crystal	symmetry	functional	remark	result
LaSi on 4H-SiC(0001)	-	ML-DFT-r2SCAN	-	interface energy 1.82 J/m²
AlGaAs (68.75% Al)/In$_{0.5}$Al$_{0.1875}$Ga$_{0.3125}$P on InP(110)	-	ML-HSE06+SOC	this method failed a lab check	hole barrier from the first layer into the second 0.18 eV
C2/m Sc2Si2O7(010) on C2/m TaTe2(20-1)	-	ML-r²SCAN+rVV10	this method failed a lab check	work of separation 0.41 J/m²
monoclinic PaNaRbBr$_{6}$	Cc	ML-r²SCAN+rVV10	-	bulk modulus 14.2 GPa